Surrogate-model predictions for known or invented materials

| Crystal | Symmetry | Theory | Remark | Result |
|---|---|---|---|---|
| InxGa1−xAs (x = 0.6875)/In0.0625Al0.3125Ga0.625As0.125Sb0.875, pseudomorphic on InP(110) | - | ML-HSE06 + spin-orbit coupling | this method failed a lab check | valence band offset E_v(In0.6875Ga0.3125As) − E_v(In0.0625Al0.3125Ga0.625As0.125Sb0.875) -0.62 eV |
| Sr2Fe2Te6Pd | Pc | ML-HSE06 | - | predicted band gap E_g 0.41 eV |
| BaZrF6 | R-3 | ML-r2SCAN | - | predicted band gap E_g 7.46 eV |
| manganese vanadium oxide MnVO4 | C2/m, no. 12 | ML-r²SCAN+U and HSE06 | - | static dielectric constant 14.6 |